Estimated by a model fitted to DFT

compound  method  remark  work of separation [J/m2]
RuSb2(010) [Pnnm] grown on ThOTe(001) [P4/nmm]  surrogate r2SCAN+rVV10  -  0.35
Mo(110) on Y2SiO5(−111) (X2 oxyorthosilicate structure)  surrogate r2SCAN+rVV10  this method failed a lab check: a work of adhesion's change between two substrates  1.37
FeAs2(010) [Pnnm] grown on Sr3P2O8(01-12) [R-3m]  surrogate r2SCAN+rVV10  -  0.49
Pnma SrRuO3(100) on Pnma PrScO3(100)  surrogate r2SCAN+rVV10  this method failed a lab check: work of separation  3.26
WSe2(0001) [P6_3/mmc] grown on Cu2HgGeS4(103) [I-42m]  surrogate r2SCAN+rVV10  -  0.29
HfO2(210) (polar orthorhombic hafnia structure) covered by Ba(110)  surrogate r2SCAN+rVV10  this method failed a lab check: a work of adhesion's change between two substrates  1.33
I-4 Ni3P(110) on Fm-3m Pd(111)  surrogate r2SCAN+rVV10  -  3.21
InTe(111) [Fm-3m] grown on CaWO4(001) [I4_1/a]  surrogate r2SCAN+rVV10  this method failed a lab check: work of separation  0.37